Formula	Symmetry	Theory	Highest plasma frequency [eV]
tetragonal LaCo2Pd2	No. 139	ML-r²SCAN	3.82